Estimates from a network trained on simulations for materials that may not exist:

Crystal, Space group, Theory, Product of resistivity and electron mean free path along the most favourable axis [×10⁻¹⁶ Ω m²]
Hf2Mn2Pd, P4/mbm, ML-r2SCAN meta-GGA, 11.3
BaHo9Si10Ge7, P-6m2, ML-r2SCAN meta-GGA, 17.8
Ba2MnPt4Ga3, P-4m2, ML-r2SCAN meta-GGA, 16.9
Ag2CoF5, Pbam, ML-r2SCAN+U, 45.1
La2Pt4Ga3Sn, P-4m2, ML-r2SCAN meta-GGA, 10.9
ordered LaSb0.8P0.2, I4/mmm, ML-r2SCAN+rVV10, 210
V3Rb2S2, R-3m, ML-r2SCAN meta-GGA, 37.1
La3Mn13B2, Pnnm, ML-r2SCAN meta-GGA, 30.5
Sc2Sn3PdW3, Cm, ML-r2SCAN meta-GGA, 29.7
ZrNiPdAl, P63mc, ML-r2SCAN meta-GGA, 10.1
Ti6ZnIn, P4/mmm, ML-r2SCAN meta-GGA, 18.4
Hf5Al5Se5N3O2, Immm, ML-r2SCAN meta-GGA, 20.7
Sr2TiZn2Sb4Ir3Pd2, P-3m1, ML-r2SCAN meta-GGA, 17.0
La8Pd2Sb, C2/m, ML-r2SCAN meta-GGA, 23.9
Zr3Fe3GaSb2, P-62m, ML-r2SCAN meta-GGA, 29.6
CoSbSe, Pmn2_1, ML-r2SCAN meta-GGA, 104